Surrogate-model predictions

| formula | symmetry | system | functional | remark | result |
|---|---|---|---|---|---|
| α-quartz SiO2 | P3221 | (Fe(i)–C(i)) defect complex | ML-predicted hybrid DFT (HSE06) | shallow levels aren't counted | transition level above valence band (+1/0) 3.61 eV |
| AlN | - | (Sb(Al)–Cd(Al)) defect complex | ML-hybrid DFT (HSE06) | shallow levels aren't counted | transition level above valence band (+1/-1) 4.06 eV |
| TiN | No. 225 | vacancy-assisted diffusion of substitutional Ag on N sites, rock-salt | estimated DFT (r2SCAN) | - | migration barrier 3.46 eV |
| 4H-SiC | P63mc | migration of the Ba(Si)–Vac(Si) pair, charge state +2 | ML-estimated DFT (r2SCAN) | - | migration barrier 5.3 eV |
| cubic Sc2O3 | - | (Vac(Sc)–K(Sc)) defect complex | ML-estimated hybrid DFT (HSE06) | shallow levels aren't counted | transition level above valence band (0/-1) 1.66 eV |
| AlAs | F-43m | Re migration by the interstitial mechanism, zinc-blende, charge +2 | surrogate DFT (r2SCAN) | - | migration barrier 1.44 eV |
| MgO | Fm-3m | As on O's site next to F on O's site | surrogate hybrid DFT (HSE06) | - | binding energy (positive if they attract) (As_O(-1) + F_O(+1) → As_O–F_O(0)) 0.71 eV |
| 2H-MoS2 | P63/mmc | (Zr(Mo)–P(S)) defect complex | estimated hybrid DFT (HSE06) | - | binding energy (positive if they attract) (P_S(-1) + Zr_Mo(-2) + h⁺ → P_S–Zr_Mo(-2)) -0.34 eV |
| Ge | - | (Sn(Ge)–Si(Ge)) defect complex | ML-predicted hybrid DFT (HSE06) | - | binding energy (positive if they attract) (between neutral defects) 0.01 eV |
| InP | - | (Ni(i)–As(In)) defect complex | surrogate hybrid DFT (HSE06) | - | binding energy (positive if they attract) (As_In(+2) + Ni_i(0) → As_In–Ni_i(+2)) 0.24 eV |
| cubic BAs | - | (Vac(B)–Y(B)) defect complex | ML-estimated hybrid DFT (HSE06) | - | binding energy (positive if they attract) (Fermi level at the conduction band's bottom) 0.9 eV |
| baddeleyite-type HfO2 | - | (Fe(i)–F(i)) defect complex | ML-estimated hybrid DFT (HSE06) | - | binding energy (positive if they attract) (F_i(-1) + Fe_i(+1) → F_i–Fe_i(0)) 0.53 eV |